Calculated results with some random noise added

approximate HSE06 predicts that the Sn-on-Hf substitution in the first coordination shell of a single In atom replacing Hf in m-HfO2 has an energy of the -1/-3 transition above the valence band top of 4.51 eV.
approximate HSE06 gives Be replacing a B atom next to a V_B vacancy in cubic BN (remark: Be_B–v_B(-4) may not be converged; Be_B–v_B can rearrange into a lower defect; v_B(-3) may not be converged) an energy gain upon Be_B(-1) + v_B(-3) → Be_B–v_B(-4) of -2.29 eV.
approximate HSE06 gives a F interstitial beside a Zr_Si substitution in low quartz (SiO2) (remark: Zr_Si–F_i can rearrange into a lower defect) a 0/-1 thermodynamic level (from VBM) of 1.76 eV.
approximate HSE06 predicts that the C_Si substitutional defect and P substituting for Si side by side in diamond cubic Si has a binding energy for E_F pinned at mid-gap of -0.71 eV.
approximate HSE06 predicts that a vacancy left by a missing O atom and a single Cl atom replacing O on neighbouring sites in B4 ZnO has a +3/+1 charge-state transition energy above the VBM of 0.94 eV.
approximate HSE06 predicts that interstitial H next to interstitial H in monoclinic ZrO2 has an energy of the +2/0 transition above the valence band top of 3.23 eV.
approximate HSE06 gives the Be_Ga-Fe_Ga complex in β-Ga2O3 a transition level above valence band (0/-1) of 1.2 eV.
approximate HSE06 gives Hf atom at an interstitial site in charge state +2 in wurtzite AlN an activation energy for migration (within the (0 0 1) plane) of 2.1 eV.
approximate HSE06 predicts that substitutional carbon on the aluminum sublattice in α-Al2O3 in R-3c has a 0/-1 thermodynamic level (from VBM) of 5.24 eV.
approximate HSE06 predicts that a nearest-neighbor pair of interstitial fluorine and beryllium on the silicon site in 4H-SiC (remark: Be_Si–F_i can rearrange into a lower defect) has a thermodynamic 0/-1 level above the valence band of 1.01 eV.
approximate HSE06 predicts that N on O's site next to Sr on Hf's site in HfZrO4 in Pc (an ordered alloy) has a transition level below conduction band (0/-1) of 3.05 eV.
approximate HSE06 predicts that Sn at a site normally held by Ga as a nearest neighbour of a vacancy on the In sublattice in crystalline InGaZnO4, with Ga and Zn ordered in rows (remark: Sn_Ga–v_In(-2) can rearrange into a lower defect; Sn_Ga–v_In can rearrange into a lower defect) has a pair binding energy at total charge -2 of 0.48 eV.
approximate HSE06 predicts that scandium in place of one gallium atom beside germanium in place of one gallium atom in wurtzite GaN in P63mc has a binding energy (positive if they attract) (between neutral defects) of 0.68 eV.
approximate HSE06 predicts that a complex of the As monovacancy and a vacancy left by a missing Ga atom at nearest-neighbour separation in CuAu-I ordered InGaAs2 in P-4m2 (an ordered alloy) (remark: at or just beyond a band edge in HSE06) has a transition level above valence band (+1/0) of 0.34 eV.